| formula | symmetry | case | theory | remark | result |
|---|---|---|---|---|---|
| NMnSn | F-43m, cubic | - | ML-hybrid DFT (HSE06) | - | magnetic moment 0.001 μB per atom |
| ZnPt3Co4 | I4/mmm | - | ML-DFT (r2SCAN) | - | states at the Fermi level 0.613 per eV per atom |
| KIn5O8 | P-1, triclinic | - | ML-r²SCAN shifted to the HSE06 gap | - | onset of direct absorption at 10 per μm 4.13 eV |
| AuZn8In3 | P3m1, trigonal | - | ML-DFT (r2SCAN) | - | permittivity at 633 nm (ε2) 25.3 |
| Pr5In2BP2N5 | P3m1, trigonal | - | ML-DFT (r2SCAN) | - | mean sound speed 3.27 km/s |
| Sr2Au3Sn | Imm2, orthorhombic | - | ML-DFT (r2SCAN) | - | states at the Fermi level 0.468 per eV per atom |
| Ca4GeSiAs8 | I-4, tetragonal | - | ML-r²SCAN+rVV10 | - | cohesive energy 3.80 eV/atom |
| Sr3NaSbO6 | R-3c | - | ML-DFT (r2SCAN) | - | estimated least direct gap 4.00 eV |
| AcOBr | P4/nmm | at 300 K | ML-DFT (r2SCAN) | - | four phonon percent of heat carrying phonons scattering 10.4 |
| Ba4Mn5SbC2F26 | P1, triclinic | - | ML-r²SCAN+U | - | distance to the next valence band of its spin 0.067 eV |
| Rh5CuGa4 | P4/mmm, tetragonal | - | ML-DFT (r2SCAN) | - | width of hyperbolic range 0.000 eV |
| LaPdNi11 | C2/m | - | ML-DFT (r2SCAN) | - | least unscreened plasma energy over polarisations 3.17 eV |
| La5Mn10P8Se9 | Pma2, orthorhombic | - | ML-r²SCAN+rVV10 | - | resistivity times mean free path 104 ×10⁻¹⁶ Ω m² |
| BaCaCdCl6 | I41cd, tetragonal | - | ML-r²SCAN+rVV10 | - | hole mass (in the ab plane) 3.6 m_e |
| SrNiOTe | Pnma, orthorhombic | - | ML-DFT (r2SCAN) | - | r2SCAN gap without the coupling 0.46 eV |
| Ca2BiInO6 | R-3, rhombohedral | - | ML-DFT (r2SCAN) | - | electron mass (along c) 0.44 m_e |
| LaSb7As2 | I4/mmm, tetragonal | - | ML-DFT (r2SCAN) | - | interband ε2 (3 eV) 11.7 |
| Ca8V4Ru3Rh9 | Cmmm | - | ML-DFT (r2SCAN) | - | width of hyperbolic range 0.000 eV |
| CaSr4Ti8Be3O24 | Pmm2, orthorhombic | - | ML-DFT (r2SCAN) | - | magnetic moment 0.000 μB per atom |
| Y3Rh4Al4 | Immm, orthorhombic | - | ML-DFT (r2SCAN) | - | elastic constant (C44) 35.4 GPa |
| BaCa2Zr2O7 | Imm2 | - | ML-DFT (r2SCAN) | - | cohesive energy 6.61 eV/atom |
| Sr2BiAmO6 | P21/c | - | ML-r²SCAN shifted to the HSE06 gap | - | birefringence at 589 nm 0.145 |
| amorphous Hf0.59Zr0.28Bi0.13O1.94 | - | - | ML-r²SCAN with HSE06's shift | a learned potential made the glass; this method failed a lab check | refractive index at 633 nm 2.179 |
| ordered SrZn3.5Mg0.5 | P21/m, monoclinic | - | ML-DFT (r2SCAN) | - | mean interband ε2 from 800 to 2500 nm 41.9 |